Surrogate-model predictions

We ran ML-HSE06 on the Be-Li pair (Be(Mg)–Li(Mg)) in magnesia (remark: shallow levels aren't counted) and found that its transition level ε(0/−) measured down from the CBM is 5.59 eV.